Estimated by a model fitted to DFT

formula  theory  remark  work of separation [J/m²]
hexagonal Ti(10-11)/cubic ScPt3(111) junction  ML-predicted r2SCAN+rVV10  -  4.88
P6/mmm SrAg5(10-10) on Fm-3m HoS(100)  ML-predicted r2SCAN+rVV10  -  1.34
C15 HfMo2(110)/rhombohedral RbHoO2(10-14) junction  ML-predicted r2SCAN+rVV10  this method failed a lab check: work of separation  1.72
rock-salt ThSe(100)/tetragonal AgAlSe2(110) junction  ML-predicted r2SCAN+rVV10  this method failed a lab check: work of separation  0.97